Surrogate-model predictions

According to ML-estimated r²SCAN+rVV10, an orthorhombic Sn₂S₃ (001)/cubic NaH (100) junction has a work of separation W_sep of 0.27 J/m2.

According to ML-estimated r²SCAN+rVV10, a cubic Tl₂PtCl₆ (111)/trigonal La₂O₃ (0001) junction has a work of separation W_sep of 0.68 J/m2.

At the ML-estimated r²SCAN+rVV10 level, an orthorhombic IrSi (011)/rhombohedral Y₂C (101̄4) junction shows a work of separation W_sep of 3.14 J/m2.

At the ML-estimated r²SCAN+rVV10 level, an orthorhombic Ag₃Sn (001)/cubic PtSn₂ (111) junction shows a work of separation W_sep of 1.18 J/m2.

At the ML-estimated r²SCAN+rVV10 level, a cubic Ac (111)/cubic Si (110) junction (remark: this method failed a lab check: work of separation) shows a work of separation W_sep of 2.73 J/m2.

According to ML-estimated r²SCAN+rVV10, an orthorhombic Ta₃N₅ (001)/triclinic HfZrO₄ (110) [baddeleyite (110)] junction has a work of separation W_sep of 2.51 J/m2.

According to ML-estimated r²SCAN+rVV10, a hexagonal Sm (0001)/orthorhombic Hf₃AlN (010) junction has a work of separation W_sep of 2.9 J/m2.

According to ML-estimated r²SCAN+rVV10, a cubic RuS₂ (100)/tetragonal ZnAl₂Se₄ (001) junction has a work of separation W_sep of 1.03 J/m2.

At the ML-estimated r²SCAN+rVV10 level, Pm-3m MgAg(100) on R-3m PtCoO2(11-20) shows a work of separation W_sep of 2.97 J/m2.

According to ML-estimated r²SCAN+rVV10, a monoclinic ZnWO₄ (010)/orthorhombic Cs₂P₃ (001) junction has a work of separation W_sep of 0.36 J/m2.

According to ML-estimated r²SCAN+rVV10, a cubic Cr (110)/orthorhombic PtGe₂ (110) junction has a work of separation W_sep of 2.87 J/m2.

According to ML-estimated r²SCAN+rVV10, P63/m Nb3Te4(10-10) on R3c BiAlO3(11-20) (remark: this method failed a lab check: work of separation) has a work of separation W_sep of 1.59 J/m2.

According to ML-estimated r²SCAN+rVV10, a tetragonal Hf₂Si (001)/rhombohedral TiNb₃O₆ (101̄1) junction (remark: this method failed a lab check: work of separation) has a work of separation W_sep of 2.33 J/m2.

At the ML-estimated r²SCAN+rVV10 level, a cubic ScPt₃ (100)/cubic LaSe (100) junction shows a work of separation W_sep of 2.76 J/m2.

According to ML-estimated r²SCAN+rVV10, a rhombohedral RbHoO₂ (101̄4)/hexagonal MgMoN₂ (101̄0) junction has a work of separation W_sep of 1 J/m2.

According to ML-estimated r²SCAN+rVV10, a rhombohedral PtCoO₂ (0001)/hexagonal WN (101̄0) junction has a work of separation W_sep of 3.93 J/m2.

At the ML-estimated r²SCAN+rVV10 level, the Ni (111)/fluorite-structured BaF₂ (110) interface (remark: this method failed a lab check: a work of adhesion's change between two substrates) shows a work of separation W_sep of 0.51 J/m2.

At the ML-estimated r²SCAN+rVV10 level, a rhombohedral Pt₃Te₄ (0001)/cubic Pd₃Sn (110) junction shows a work of separation W_sep of 1.77 J/m2.

At the ML-estimated r²SCAN+rVV10 level, a monoclinic MoO₂ (101̄)/rhombohedral B₁₃C₂ (0001) junction shows a work of separation W_sep of 3.31 J/m2.

According to ML-estimated r²SCAN+rVV10, P63/mcm Hf5Si3(10-11) on I4/mcm CuAl2(101) has a work of separation W_sep of 3.63 J/m2.

According to ML-estimated r²SCAN+rVV10, a hexagonal Ru (0001)/cubic NbRh₃ (111) junction has a work of separation W_sep of 5.78 J/m2.

At the ML-estimated r²SCAN+rVV10 level, a hexagonal Ti₂AlN (0001)/orthorhombic BiTi₈O₇ (010) junction shows a work of separation W_sep of 3.34 J/m2.

At the ML-estimated r²SCAN+rVV10 level, the Zr (0001)/monoclinic tungsten trioxide-structured WO₃ (1̄01) interface (remark: this method failed a lab check: a work of adhesion's change between two substrates) shows a work of separation W_sep of 2.59 J/m2.

According to ML-estimated r²SCAN+rVV10, an orthorhombic GeSe (100)/cubic CdO (100) junction has a work of separation W_sep of 0.64 J/m2.